Task: estimate the ML-r2SCAN+rVV10 with HSE06 band edges result for I41/a BaMoO4(001) on F-43m ZnTe(100).
Answer: valence band offset of BaMoO₄ with respect to ZnTe -4.09 eV

Q: What does ML-r²SCAN give for RbLuSb2O7 [Ima2]?
A: The total (electronic + ionic) dielectric constant is 13.1.

Q: What does ML-r²SCAN give for Na2LiAs [Cmcm] (remark: without LO-TO splitting)?
A: The ω_max(Γ) is 406 cm-1.

Q: What does ML-r2SCAN+rVV10 give for a (1 1 0)-oriented K₄Zn₃F₁₀ surface [#139]?
A: The surface energy per unit area is 0.61 J m-2.

Q: What does ML-r2SCAN+rVV10 give for a-Sb-Te-Si (35 at.% Te and 8 at.% Si, balance Sb) (remark: a learned potential made the glass)?
A: The material density is 5.70 g/cc.

Q: What does ML-r²SCAN give for a (1 1 2)-oriented Pd₈Te₂Hg surface [#12]?
A: The vacuum work function is 4.76 eV.

Q: What does ML-r²SCAN give for a (11-20)-oriented WH₂ surface [#186]?
A: The vacuum work function is 4.33 eV.

Task: estimate the ML-r2SCAN+rVV10 with HSE06 band edges result for a Pt(111) coating on paratellurite-structured TeO₂(100).
Answer: Schottky barrier to the conduction band 2.37 eV

Q: What does ML-r2SCAN+rVV10 give for the Ag_Zn + Zn_Ag antisite pair in Zn₂CdSi₃Ag₆Te₁₂ [#174] (charge: 0)?
A: The antisite pair formation energy (nearby sites) is 0.10 eV.

Q: What does ML-HSE06 give for the (100) surface of CsLi2P [Pmmn] (from the bulk band edges)?
A: The valence band maximum below the vacuum level is 2.48 eV.

Task: estimate the ML-r²SCAN result for amorphous silicon aluminum strontium oxide (Al/(Si+Al+Sr) = 0.32, Sr/(Si+Al+Sr) = 0.16) (remark: a learned potential made the glass).
Answer: predicted Eg including tail states 4.45 eV

Task: estimate the ML-HSE06 result for a (0 1 1)-oriented PbB₂S₄ surface [#66] (from the bulk band edges).
Answer: valence band maximum below the vacuum level 6.52 eV

Task: estimate the ML-r2SCAN+rVV10 with HSE06 band edges result for trigonal CaZn₂As₂(10-11) contacted by tetragonal CuAl₂(110) (remark: this method failed a lab check).
Answer: Schottky barrier to the conduction band 0.90 eV

Task: estimate the ML-r2SCAN+rVV10 with HSE06 band edges result for Fm-3m Ag(111) on F-43m NbRuSb(100) (remark: this method failed a lab check).
Answer: Schottky barrier to the conduction band 0.30 eV

Task: estimate the ML-r²SCAN result for a neutral vacant Sr site (Va_Sr) in Ba₂Sr₂Al₃ [#63] (μ_Sr at the Sr-rich limit).
Answer: E_f 1.35 eV

Task: estimate the ML-r2SCAN+rVV10 result for MoClO₂F [#2].
Answer: electron effective mass m* 3.3 m₀

Task: estimate the ML-r2SCAN+rVV10 with HSE06 band edges result for N substituting for Te (N_Te) in SbSiTe₃ [#148] (remark: further charges may be stable).
Answer: charge-state transition level (0/-) referenced to the VBM 0.00 eV

Task: estimate the ML-r²SCAN result for Fe₂Rh [#164].
Answer: ħω_p 5.58 eV

Q: What does ML-RPBE give for a (1 0 0)-oriented NiAsTe surface [#62]?
A: The DFT (RPBE) adsorption energy for H* is 0.40 eV.

Task: estimate the ML model of a dielectric-dependent hybrid + spin-orbit coupling result for the β-(Al₀.₂₅Ga₀.₇₅)₂O₃–β-(Al₀.₇₅In₀.₂₅)₂O₃ heterointerface grown on β-In₀.₂₅Ga₁.₇₅O₃(010) (remark: this method failed a lab check).
Answer: conduction band offset of β-Al₁.₅In₀.₅O₃ with respect to β-Al₀.₅Ga₁.₅O₃ 0.40 eV

Task: estimate the ML-r²SCAN result for a (1 0 0)-oriented Sc₄TiRu₅ surface [#83].
Answer: surface energy per unit area 2.23 J m-2

Q: What does ML-r2SCAN+U give for K₂FeIrGe₄O₁₂ [#5]?
A: The bulk modulus K is 74 GPa.

Task: estimate the ML-r2SCAN+D4 result for YSI [#59].
Answer: predicted band gap 2.98 eV

Q: What does ML-r2SCAN+rVV10 give for Cs₃Sr₆P₃Pd₂Rh₄ [#1]?
A: The bulk modulus K is 30.1 GPa.